Estimated by a model fitted to DFT

Task: estimate the ML-predicted HSE06 result for substitutional Li on the Hf sublattice paired with Lu replacing a Hf atom in monoclinic HfO2 in P21/c (remark: shallow levels aren't counted).
Answer: transition level above valence band (+1/0) 0.51 eV

Task: estimate the surrogate HSE06 result for the C_i-Mn_i pair in wurtzite AlN (remark: shallow levels aren't counted).
Answer: transition level above valence band (+3/+2) 0.94 eV